These calculated values have been blurred a little, so none is exact

m-HfO2, complex formed by a lithium interstitial and hafnium-site lanthanum by approximate DFT-HSE06 -> trap level E_t − E_v (0/1+) 0.05 eV
GaN, complex formed by gallium-site tin and gallium-site silicon by approximate DFT-HSE06 -> E_bind for Si_{Ga}• + Sn_{Ga}• → (Si_{Ga}–Sn_{Ga})•• (> 0 is attractive) -0.53 eV
bixbyite In2O3, complex formed by oxygen-site fluorine and oxygen-site carbon by approximate DFT-HSE06 -> E_bind for C_{O}•• + F_{O}• + 4 e⁻ → (C_{O}–F_{O})′ (> 0 is attractive) 0.43 eV
α-quartz SiO2, complex formed by a silicon vacancy and silicon-site tin by approximate DFT-HSE06 (remark: Sn_Si–v_Si(0) may not be converged; Sn_Si–v_Si can rearrange into a lower defect) -> E_bind for neutral pair from neutral constituents (> 0 is attractive) 1.75 eV
ordered Hf0.5Zr0.5O2 (space group Pc), complex formed by a hydrogen interstitial and oxygen-site carbon, ordered alloy structure by approximate DFT-HSE06 (remark: the host may rearrange around C_O–H_i(+7); C_O–H_i(+7) may not be converged) -> trap level E_t − E_v (5+/7+) 2 eV
alpha-quartz GeO2, complex formed by germanium-site silicon and oxygen-site nitrogen by approximate DFT-HSE06 -> E_bind for N_{O}′ + Si_{Ge}× → (N_{O}–Si_{Ge})′ (> 0 is attractive) -0.11 eV
BN (space group F-43m), boron-vacancy-assisted migration of boron-site calcium, zinc-blende, -4 charge state by approximate DFT-r2SCAN -> 3D migration barrier 4.43 eV
SnO2 (space group P42/mnm), ruthenium interstitial migration, rutile, +3 charge state, unpaired electrons: 1 by approximate DFT-r2SCAN (remark: r2SCAN's barrier changed by -0.32 eV from the smaller supercell to the larger, so it may not be converged in the cell's size; If the spin changes on the way, to 3 unpaired electrons, the barrier in r2SCAN could be as low as 1.95 eV; If the spin changes on the way, to 3 unpaired electrons, the barrier in HSE06 could be as low as 2.03 eV) -> migration energy (E_m) parallel to [1 -1 0] 2.06 eV
ZrO2 (space group P21/c), In migration by the interstitial mechanism, monoclinic, charge +1 by approximate DFT-r2SCAN -> migration energy for two-dimensional diffusion in the (1 0 0) plane 2.21 eV
alpha-Al2O3, complex formed by an aluminum vacancy and aluminum-site magnesium by approximate DFT-HSE06 (remark: Mg_Al–v_Al can rearrange into a lower defect; v_Al can rearrange into a lower defect) -> E_bind for Mg_{Al}′ + V_{Al}′′ → (Mg_{Al}–V_{Al})′′′ (> 0 is attractive) -0.49 eV
TiC (space group Fm-3m), titanium-vacancy-assisted migration of titanium-site manganese, rock-salt by approximate DFT-r2SCAN (remark: The search reached its limit of time before it had tried every likely hop, so a lower path is likelier than usual; The C atoms round a vacancy of Ti can bond to each other in many ways, of which a search meets only some) -> 3D migration barrier 6.24 eV
diamond cubic Si (space group Fd-3m), C on Si's site next to interstitial N by approximate DFT-HSE06 -> trap depth E_c − E_t (1-/0) -0.03 eV
beta-Ga2O3 (space group C2/m), complex formed by a hydrogen interstitial and oxygen-site chlorine by approximate DFT-HSE06 -> E_bind for neutral pair from neutral constituents (> 0 is attractive) -0.29 eV
tetragonal SrTiO3, complex formed by a strontium vacancy and a strontium vacancy by approximate DFT-HSE06 (remark: sensitive to the host's soft mode; the perfect host can distort, which the reference lacks; the host may rearrange around v_Sr–v_Sr(-1); the host may rearrange around v_Sr(0)) -> E_bind for V_{Sr}′ + V_{Sr}× → (V_{Sr}–V_{Sr})′ (> 0 is attractive) 0.68 eV
AlN, silicon interstitial migration, +4 charge state by approximate DFT-r2SCAN (remark: r2SCAN's barrier changed by +0.40 eV from the smaller supercell to the larger, so it may not be converged in the cell's size) -> migration energy for two-dimensional diffusion in the (0 0 1) plane 2.74 eV
4H-SiC, complex formed by silicon-site arsenic and silicon-site arsenic by approximate DFT-HSE06 (remark: a level of As_Si–As_Si(0) may be missing) -> E_bind for neutral pair from neutral constituents (> 0 is attractive) 0.07 eV
InP, complex formed by a phosphorus vacancy and phosphorus-site selenium by approximate DFT-HSE06 (remark: the host may rearrange around Se_P–v_P(0)) -> E_bind for neutral pair from neutral constituents (> 0 is attractive) 0.65 eV
HfSiO4 (space group I41/amd), palladium interstitial migration, zircon-type, +2 charge state by approximate DFT-r2SCAN -> migration energy (E_m) parallel to [0 0 1] 1.29 eV
GaP, complex formed by a gallium vacancy and gallium-site zinc by approximate DFT-HSE06 (remark: Zn_Ga–v_Ga(0) can rearrange into a lower defect; the host may rearrange around Zn_Ga–v_Ga(0); Zn_Ga–v_Ga can rearrange into a lower defect; v_Ga can rearrange into a lower defect) -> E_bind for neutral pair from neutral constituents (> 0 is attractive) 0.36 eV